junction between KNbO₃ and SrSn₀.₅Hf₀.₅O₃ (substrate: SrTiO₃(001)) by an ML model of a dielectric-dependent hybrid+SOC (remark: this method failed a lab check) -> electron barrier from the first layer into the second 3.51 eV
Ba0.5Pb0.5Hf0.25Sn0.75O3/CaHfO3 on KTaO3(001) by an ML model of a dielectric-dependent hybrid+SOC (remark: this method failed a lab check) -> electron barrier from the first layer into the second 2.11 eV
junction between PbTi₀.₅Hf₀.₅O₃ and Sr₀.₅Ba₀.₅HfO₃ (substrate: PbHf₀.₅Ti₀.₅O₃(001)) by an ML model of a dielectric-dependent hybrid+SOC (remark: this method failed a lab check) -> electron barrier from the first layer into the second 1.51 eV
junction between La₀.₅Bi₀.₅Al₀.₅Lu₀.₅O₃ and SrHfO₃ (substrate: YScO₃(001)) by an ML model of a dielectric-dependent hybrid+SOC (remark: this method failed a lab check) -> electron barrier from the first layer into the second 1.44 eV
NaTa0.75Nb0.25O3/PbTiO3 on Ca0.5Pb0.5Zr0.75Ti0.25O3(001) by an ML model of a dielectric-dependent hybrid+SOC (remark: this method failed a lab check) -> electron barrier from the first layer into the second -0.23 eV
junction between BaHf₀.₇₅Zr₀.₂₅O₃ and CaHfO₃ (substrate: SrZr₀.₇₅Sn₀.₂₅O₃(001)) by an ML model of a dielectric-dependent hybrid+SOC (remark: this method failed a lab check) -> electron barrier from the first layer into the second 0.99 eV
junction between β-Al₁.₂₅In₀.₂₅Ga₀.₅O₃ and β-Ga₁.₇₅In₀.₂₅O₃ (substrate: β-Al₁.₅Ga₀.₅O₃(010)) by an ML model of a dielectric-dependent hybrid+SOC (remark: this method failed a lab check) -> electron barrier from the first layer into the second -1.04 eV
junction between LaScO₃ and Sr₀.₅Pb₀.₅Hf₀.₅Ti₀.₅O₃ (substrate: La₀.₅Y₀.₅ScO₃(001)) by an ML model of a dielectric-dependent hybrid+SOC (remark: this method failed a lab check) -> electron barrier from the first layer into the second -1.92 eV